Estimated by a model fitted to DFT

- Ia-3 Sc2O3(100) on Fm-3m PbTe(100): surrogate r²SCAN+rVV10 work of separation per unit area 1 J m⁻²
- film of NbSb2 (10-1) on Nb5Se4 (100): surrogate r²SCAN+rVV10 work of separation per unit area 0.5 J m⁻²
- film of PtSi (100) on LaMg2 (111): surrogate r²SCAN+rVV10 work of separation per unit area 3.2 J m⁻²
- film of TmMg (110) on V3Ge (110): surrogate r²SCAN+rVV10 work of separation per unit area 3.1 J m⁻²
- film of Mo5Ge3 (100) on Cu (100): surrogate r²SCAN+rVV10 work of separation per unit area 2.6 J m⁻²
- film of HoAs (100) on ZrTe2 (0001): surrogate r²SCAN+rVV10 work of separation per unit area 0.5 J m⁻²
- film of Ti5Se4 (100) on Pd (100): surrogate r²SCAN+rVV10 work of separation per unit area 2.5 J m⁻²
- film of Tc (10-10) on TiSi2 (001) [Cmcm]: surrogate r²SCAN+rVV10 work of separation per unit area 4.6 J m⁻²
- P6422 TaSi2(0001) on Fm-3m Fe3Al(100): surrogate r²SCAN+rVV10 work of separation per unit area 4.6 J m⁻²
- film of AuSn (10-10) on Pr2O2S (0001): surrogate r²SCAN+rVV10 (remark: this method failed a lab check: work of separation) work of separation per unit area 0.6 J m⁻²
- Fd-3m La2Zr2O7(110) on F-43m HoNiSb(110): surrogate r²SCAN+rVV10 work of separation per unit area 0.9 J m⁻²
- film of Mg (10-11) on ZrN (100): surrogate r²SCAN+rVV10 work of separation per unit area 1.4 J m⁻²